Calculated results with some random noise added

Crystal & Symmetry & System & Theory & Remark & Result \\
\hline
HfZrO4 & Pc & first-neighbour pair formed by Mg at a site normally held by Hf and Ta on the Hf sublattice, an ordered alloy & approximate HSE06 & the host may rearrange around Mg_Hf–Ta_Hf(+2); the host may rearrange around Mg_Hf–Ta_Hf(+1) & +2/+1 level relative to the VBM 0.86 eV \\
polar orthorhombic HfO2 & - & Al on the Hf sublattice with the H interstitial as its nearest neighbour & approximate HSE06 & - & E(0/-2) − E_VBM 4.39 eV \\
4H-SiC & - & one Be atom in place of a host Si atom adjacent to substitutional As on the Si site & approximate HSE06 & at or just beyond a band edge in HSE06 & thermodynamic charge transition level (+1/0) from the valence band 0.31 eV \\
bixbyite In2O3 & - & N substituting for O beside Al at an In site & approximate HSE06 & - & transition level above valence band (+2/+1) 2.25 eV \\
wurtzite GaN & - & empty Ga lattice site paired with the Al-on-Ga substitution at nearest-neighbour distance & approximate HSE06 & - & E(+1/0) − E_VBM 0.66 eV \\
alpha-quartz GeO2 & - & V_O defect immediately neighbouring the P_Ge substitutional defect & approximate HSE06 & P_Ge–v_O(+3) has rearranged away from the named sites; P_Ge–v_O(+3) may not be converged & E(+3/+1) − E_VBM 2.15 eV \\
2H-MoS2 & P63/mmc & W on the Mo site beside F at a S site & approximate HSE06 & - & ε(0/-1) above the valence band maximum 1.55 eV \\
β-Si3N4 & - & O at a N site beside C in place of one Si atom & approximate HSE06 & - & ε(0/-1) − E_V 4.14 eV \\
beta-Ga2O3 & C2/m & nearest-neighbor pair of interstitial gallium and a S_O substitution & approximate HSE06 & S_O–Ga_i(+3) may not be converged & (+3/+1) level measured from the valence band maximum 3.58 eV \\
cubic BN & - & S_N-Si_B complex & approximate HSE06 & - & +2/+1 charge-state transition energy above the VBM 3.76 eV \\
monoclinic ZrO2 & P21/c & single Ta atom replacing Zr directly beside Al occupying one Zr site & approximate HSE06 & - & +1/0 thermodynamic level (from VBM) 0.52 eV \\
anatase TiO2 & - & nearest-neighbour pair of a single Y atom replacing Ti and a single Al atom replacing Ti & approximate HSE06 & - & ε(0/-2) − E_V 0.87 eV \\
Si-I & - & Ga on Si's site next to Ga on Si's site & approximate HSE06 & - & ε(-1/-2) referenced to the valence band edge 0.65 eV \\
wurtzite AlN & - & substitutional lithium on the aluminum sublattice & approximate HSE06 & - & transition level above valence band (+1/0) 0.48 eV \\
α-quartz SiO2 & - & interstitial H adjacent to a single B atom replacing Si & approximate HSE06 & - & ε(+1/0) − E_V -0.02 eV \\
SiGe, ordered as zinc blende (the real alloy is random) & - & substitutional Sb on the Si site immediately neighbouring P occupying one Ge site & approximate HSE06 & P_Ge–Sb_Si(+2) can rearrange into a lower defect & +2/+1 level relative to the VBM 0.68 eV \\
CuAu-I ordered InGaAs2 & P-4m2 & substitutional Zn on the Ga site next to the V_Ga defect, an ordered alloy & approximate HSE06 & Zn_Ga–v_Ga(-2) is lower with its parts further apart; the host may rearrange around Zn_Ga–v_Ga(-2); Zn_Ga–v_Ga can rearrange into a lower defect; at or just beyond a band edge in HSE06 & transition level above valence band (-2/-3) 1.01 eV \\
cuprite Cu2O & - & nearest-neighbor pair of substitutional Zn on the Cu sublattice and a Zn atom occupying a Cu site & approximate HSE06 & - & ε(+1/0) − E_V 1.48 eV \\
hafnon, HfSiO4 & - & Y substituting for Hf next to a H_i interstitial & approximate HSE06 & - & thermodynamic +1/0 level above the valence band 0.39 eV \\
zinc-blende GaP & - & O on the P sublattice immediately neighbouring a vacant Ga site & approximate HSE06 & - & thermodynamic 0/-1 level above the valence band 0.56 eV \\
α-Al2O3 & R-3c & carbon at an oxygen site next to carbon in place of one oxygen atom & approximate HSE06 & C_O–C_O(+6) may not be converged; C_O–C_O(+4) may not be converged; the host may rearrange around C_O–C_O(+4); a level of C_O–C_O may be missing & +6/+4 thermodynamic level (from VBM) 0.99 eV \\
rhombohedral perovskite LaAlO3 & - & one N atom in place of a host O atom and a single O vacancy side by side & approximate HSE06 & - & transition level above valence band (+3/+2) 1.37 eV \\